Formula, Theory, Remark, ΔE_form [eV per atom]
amorphous Al48Y25Ti15Si12 oxide, ML-r2SCAN, a learned potential made the glass, -3.29